Machine-learning estimates, not calculations

* beta-Ga2O3, As_O substitution paired with zirconium on the gallium site: surrogate HSE06 binding energy in the neutral charge state 1.79 eV
* tetragonal SrTiO3, first-neighbour pair formed by Sn substituting for Ti and the Li_Sr substitutional defect: ML-HSE06 binding energy, neutral complex from neutral partners 0.02 eV
* β-Si3N4, Ga_Si-Sn_Si pair: ML-predicted HSE06 binding energy evaluated at mid-gap -0.09 eV
* bixbyite In2O3, substitutional Mn on the In sublattice beside Ga substituting for In: surrogate HSE06 complex binding energy with E_F at the conduction band's bottom 0.01 eV
* rock-salt MgO, first-neighbour pair formed by one Ge atom in place of a host Mg atom and a single Ge atom replacing Mg: ML-estimated HSE06 Fermi-level-dependent binding energy at mid-gap -1.44 eV
* 3C-SiC, complex of B at a Si site and F on the Si site: ML-estimated HSE06 stabilization energy of the pair in B_Si(-1) + F_Si(+2) → B_Si–F_Si(+1) 1.56 eV
* zinc blende gallium monoarsenide in F-43m, defect pair of an oxygen-for-arsenic substitution and vanadium in an interstitial position: estimated DFT-HSE06 pairing energy (energy released on pairing) for neutral defects 1.52 eV
* wurtzite ZnO, extra Zn atom between lattice sites paired with C occupying one Zn site at nearest-neighbour distance: ML-HSE06 binding energy (positive if they attract) (between neutral defects) 2.38 eV
* α-Al2O3, single Be atom replacing Al and the Be_Al substitutional defect side by side: surrogate HSE06 complex binding energy for total charge -1 0.37 eV
* wurtzite GaN, Fe on Ga's site next to Nb on Ga's site: ML-estimated HSE06 complex binding energy with E_F at the conduction band's bottom 0.38 eV
* bixbyite Y2O3, tungsten substituting for yttrium next to zirconium substituting for yttrium: estimated HSE06 binding energy (attraction positive) for W_Y(+3) + Zr_Y(+1) → W_Y–Zr_Y(+4) -0.43 eV
* zinc-blende ZnS, extra, interstitial cobalt atom paired with interstitial sulfur: estimated HSE06 energy released by the reaction Co_i(+2) + S_i(0) → Co_i–S_i(+2) 0.54 eV
* crystalline InGaZnO4, with Ga and Zn ordered in rows, vacancy on the Ga sublattice adjacent to one Si atom in place of a host Ga atom: ML-estimated HSE06 neutral binding energy 1.98 eV
* zinc-blende AlAs, missing Al atom beside N on the As site: ML-predicted HSE06 binding energy at E_F = the valence band's top 0.08 eV
* zinc-blende InP, nearest-neighbor pair of an extra, interstitial Mn atom and substitutional Si on the In sublattice: ML-predicted HSE06 complex binding energy, Si_In(+1) + Mn_i(+2) → Si_In–Mn_i(+3) -0.58 eV
* monoclinic ZrO2, K_Zr-Sc_Zr complex: ML-predicted HSE06 binding energy of the neutral pair 1.35 eV
* hexagonal BN, substitutional C on the B site directly beside one Ge atom in place of a host B atom: ML-predicted HSE06 binding energy for all-neutral constituents 1.81 eV
* HfO2 in Pca21, one Ni atom in an interstitial position as a nearest neighbour of a single Ti atom replacing Hf: surrogate HSE06 pair binding energy at total charge -1 0.55 eV
* cuprite Cu2O, Zr_Cu-V_O complex: ML-estimated HSE06 reaction energy gain for Zr_Cu(-1) + v_O(0) → Zr_Cu–v_O(-1) 0.34 eV
* HfSiO4 in I41/amd, lutetium on the silicon site next to a vacant hafnium site: ML-estimated HSE06 complex binding energy for total charge 0 2.5 eV
* CuAu-I ordered InGaAs2 in P-4m2, single Li atom replacing Ga directly beside one N atom in an interstitial position, an ordered alloy: surrogate HSE06 binding energy (positive if they attract) (Fermi level at mid-gap) 1.23 eV
* silicon, H_i-Na_i complex: ML-HSE06 binding energy (positive if they attract) (H_i(+1) + Na_i(+1) → H_i–Na_i(+2)) -0.32 eV
* anatase TiO2 in I41/amd, phosphorus in place of one titanium atom beside substitutional indium on the titanium sublattice: ML-estimated HSE06 binding energy with the Fermi level at the conduction band's bottom 0.26 eV
* A-La2O3, complex of Zn on the La site and an extra, interstitial Cu atom: ML-HSE06 charge-conserving binding energy for Zn_La(-1) + Cu_i(+2) → Zn_La–Cu_i(+1) 1.16 eV
* rutile germanium dioxide in P4$_{2}$/mnm, complex of C at the O position and interstitial vanadium: ML-HSE06 hybrid DFT complex binding energy ($\mathrm{C_{O}}^{-2}$ + $\mathrm{vanadium_{i}}^{+1}$ ⇌ ($\mathrm{C_{O}}$-$\mathrm{vanadium_{i}}$)$^{-1}$, > 0 is attractive) 2.2 eV
* cubic BAs, Sc_B-H_i pair: ML-estimated HSE06 charge-neutral pair binding energy 0.37 eV
* CdTe, Cu interstitial defect complexed with a vanadium interstitial defect: estimated hybrid DFT (HSE06) binding energy (positive if they attract) (between neutral defects) 0.35 eV
* fluorite CaF2, complex of Si on the Ca sublattice and the H_i defect at nearest-neighbour separation: surrogate HSE06 stabilization energy of the pair in Si_Ca(0) + H_i(-1) → Si_Ca–H_i(-1) 1.89 eV
* tungstenite (WS2) in P63/mmc, Ti at a site normally held by W directly beside the Sn_W substitutional defect: ML-predicted HSE06 binding energy (positive if they attract) (between neutral defects) 0.05 eV
* litharge-type SnO, nearest-neighbor pair of substitutional Sr on the Sn sublattice and K in place of one Sn atom: ML-HSE06 binding energy (positive if they attract) (K_Sn(-1) + Sr_Sn(0) → K_Sn–Sr_Sn(-1)) 0.01 eV
* w-AlN, 1NN complex of a single S atom replacing N with the Sn-on-Al substitution: ML-estimated HSE06 pair binding energy for a Fermi level at the valence band's top -0.8 eV
* HfZrO4 in Pc, Lu occupying one Hf site next to P occupying one O site, an ordered alloy: estimated HSE06 binding energy (positive if they attract) (Lu_Hf(-1) + P_O(-1) → Lu_Hf–P_O(-2)) -0.25 eV